Provenance: each value below was estimated by a machine-learned model emulating the named method, and none was calculated or measured. Some random noise has been added.

For an extra Li atom between lattice sites attached to the As2V cluster in diamond-cubic Ge (Fd-3m), we find the ML-estimated HSE06 trap binding energy (last interstitial only, all species neutral, positive if trapped) to be about 1.75 eV.
For Br on N's site next to interstitial Al in beta-Si3N4 (P63/m), we find the ML-estimated HSE06 complex binding energy (positive = bound) for neutral pair from neutral constituents to be 0.6 eV.
The ML-estimated r2SCAN segregation energy (minimum dopant energy over interface sites minus its energy within the semiconductor) for C on a host lattice site located at the Si(001)/amorphous Sn₀.₆Zn₀.₄O₁.₆ boundary (remark: an idealized interface; a learned potential made the glass) is about -1.0 eV.
For the work of adhesion (energy per area to part the interface into relaxed surfaces, leaving the impurity where the energy is lower) for the Pd(001)/YOF(0001) junction incorporating C impurities at 4.8e14 cm⁻² (remark: not checked against measurements), the ML-estimated r2SCAN value is 0.29 J/m^2.
